monoclinic Na2LiAg3Xe3O6 [#14]
functional: ML-r2SCAN
formation energy: -0.65 eV/atom

orthorhombic AlSiS3 [#36], absolute temperature 300 K
functional: ML-r2SCAN+rVV10
lattice thermal conductivity without isotope scattering: 12.7 W/m-K